## triclinic Al15Co16B (P-1)
ML-r²SCAN results
Debye temperature: 649 K

## rhombohedral Mo3GaO6 (R-3m)
ML-r²SCAN results
net magnetic moment: 0.00 μB per atom

## tetragonal Ag8In4TiCa (P4/nmm)
ML-r²SCAN results
interband ε2 (0.5 eV): 92

## Sn14MoSe3O20 (P21212)
ML-r2SCAN+rVV10 results
distance to the next valence band: 0.01 eV

## tetragonal Al2Cu3Pt8Mn2Si (P4mm)
ML-r²SCAN results
largest atomic moment: 4 μB

## monoclinic Bi3Ba4NaO (Cc)
ML-r2SCAN+rVV10 results
zero point energy: 19 meV/atom

## monoclinic PbP2O6 (P21/c)
ML-r²SCAN results
isochoric specific heat at 298 K: 0.40 J/(g K)

## Ba2RhNbO6 (Fm-3m)
ML-r²SCAN results
electronic polarisability: 21 Å³ per formula unit

## tetragonal Cd2Cr2ZnBaAs6 (I-42m)
ML-r²SCAN results
colour CIELAB (L*): 66

## cubic AuScSrCa (F-43m)
ML-r²SCAN results
interband ε2 (0.5 eV): 62

## monoclinic BiP5O9F22 (P21)
ML-r2SCAN+rVV10 results
estimated least direct gap slope with log volume: -0.5 eV

## tetragonal PtPdCs2N (P4/mmm)
ML-r²SCAN results
reflectance (633 nm): 33 %